ML-r2SCAN meta-GGA predicts that the (110) face of Sc<sub>14</sub>HfIn (space group No. 123) has a surface energy of 1.3 J/m2. ML-r2SCAN meta-GGA gives a neutral N vacancy in Li14MnN5 (space group Cmcm) (N-rich) a formation energy of 2.9 eV. ML-HSE06 hybrid DFT predicts that FrClF (space group No. 139) has an electronic permittivity of 2.6. ML-r2SCAN meta-GGA predicts that TiGeO<sub>4</sub> (space group No. 31) has a static dielectric constant of 54. ML-r²SCAN+U gives Ca<sub>4</sub>SnF<sub>10</sub> (space group No. 166) (remark: without LO-TO splitting) a highest zone-center phonon frequency of 402 cm-1. ML-r2SCAN meta-GGA gives Co<sub>6</sub>NiPd (space group No. 225) a bulk modulus of 203 GPa. ML-r²SCAN+rVV10 predicts that K<sub>4</sub>Te<sub>2</sub>Pt<sub>2</sub>WSe<sub>4</sub> (space group No. 44) has a hole mass of 1.6 m_e. ML-r²SCAN+rVV10 gives the Tl (0001)/1L-PtSe<sub>2</sub> contact a unrelaxed work of separation of 0.6 J/m². ML-r2SCAN meta-GGA predicts that BaCaBHN<sub>2</sub> (space group No. 42) has a shear modulus of 30 GPa. ML-r2SCAN meta-GGA predicts that the (110) surface of Mg8In10FeCoRuRh15 (space group P4mm) has an adsorption energy of O by r2SCAN of -0.6 eV. ML-r2SCAN meta-GGA gives NaCu4S4 (space group P-3m1) a shear modulus of 25 GPa. ML-r²SCAN with HSE06 band edges predicts that an Al substitutional on Zn (Al<sub>Zn</sub>) in Ca<sub>2</sub>CuZn<sub>2</sub>P<sub>3</sub> (space group No. 194) (remark: further charges may be stable) has a transition level above valence band (+1/0) of 0.8 eV.